These calculated values have been blurred a little, so none is exact

approximate HSE predicts that Ca on Al's site next to a vacancy of N in wurtzite AlN (P63mc) has a charge-state transition level (−1/−2) referenced to the VBM of 5.2 eV.
approximate HSE gives a substitutional silicon atom paired with a substitutional arsenic atom in cubic diamond (carbon) an association energy (neutral defects, positive if bound) of -2.04 eV.
approximate HSE predicts that interstitial H next to interstitial H in theta-Al2O3 (C2/m) has a charge-state transition level (0/−2) referenced to the VBM of 4.83 eV.
approximate HSE gives oxygen at the arsenic position paired with beryllium at the aluminum position in B3 aluminium arsenide (remark: the host may rearrange around Be_Al–O_As(-2); at or just beyond a band edge in HSE06) a charge-state transition level (0/−2) referenced to the VBM of 2.71 eV.
approximate r²SCAN gives V_N-mediated C_N diffusion in boron nitride (P6₃/mmc) (hexagonal, net charge 0) a ΔE_m for 3D migration of 6.4 eV.
approximate HSE predicts that a germanium-site vacancy paired with fluorine at the oxygen position in alpha-quartz germanium(IV) oxide (remark: F_O–v_Ge(-3) may not be converged; F_O–v_Ge can rearrange into a lower defect) has a charge-state transition level (−1/−3) referenced to the VBM of 4.26 eV.
approximate HSE predicts that tin at the indium position paired with sulfur at the arsenic position in CuAu-I ordered In₀.₅Ga₀.₅As (alloy in an ordered configuration) has an association energy (neutral defects, positive if bound) of -0.83 eV.
approximate HSE gives vanadium interstitial migration in tin(II) oxide (P4/nmm) (tetragonal, triply positive) (remark: The search reached its limit of time before it had tried every likely hop, so a lower path is likelier than usual; r2SCAN's barrier changed by +0.93 eV from the smaller supercell to the larger, so it may not be converged in the cell's size; The lowest form's or the saddle's largest moves, in the smaller cell and then in HSE06, add up to over 0.8 Å, so HSE06's value is less sure) an E_m in the (0 0 1) plane of 1.19 eV.
approximate HSE predicts that P on Si's site next to interstitial C in 4H-SiC (P63mc) has a charge-state transition level (0/−1) referenced to the VBM of 2.5 eV.
approximate HSE gives an oxygen-site vacancy paired with aluminum at the silicon position in hafnon (hafnium(IV) silicate) (remark: some electrons of v_O(-3) may be the host's own) an association energy (n-type limit, E_F = E_c, positive if bound) of -1.7 eV.
approximate HSE predicts that niobium at the zirconium position paired with carbon at the oxygen position in m-zirconium(IV) oxide (remark: the host may rearrange around C_O–Nb_Zr(+5); C_O–Nb_Zr(+5) may not be converged) has a charge-state transition level (+5/+3) under the CBM of 3.24 eV.
approximate HSE gives a hydrogen interstitial defect paired with lithium at the gallium position in beta-gallium sesquioxide (C2/m) an association energy (E_F = E_v + E_g/2, positive if bound) of 1.45 eV.
approximate HSE predicts that tin at the gallium position paired with selenium at the arsenic position in zinc blende gallium monoarsenide (F4̄3m) has an association energy (p-type limit, E_F = E_v, positive if bound) of -0.6 eV.
approximate HSE predicts that the silicon self-interstitial paired with a substitutional phosphorus atom in diamond cubic elemental silicon (Fd3̄m) (remark: the host may rearrange around P_Si–Si_i(+3); P_Si–Si_i(+1) has rearranged away from the named sites; at or just beyond a band edge in HSE06) has a charge-state transition level (+3/+1) referenced to the VBM of -0.02 eV.
approximate HSE gives La on Hf's site in HfZrO4 (Pc) (an ordered alloy) (remark: the host may rearrange around La_Hf(+1); the host may rearrange around La_Hf(+2)) a charge-state transition level (+2/+1) referenced to the VBM of 0.13 eV.
approximate HSE predicts that zinc at the indium position paired with magnesium at the indium position in cubic indium monophosphide (F4̄3m) has an association energy (p-type limit, E_F = E_v, positive if bound) of 0.29 eV.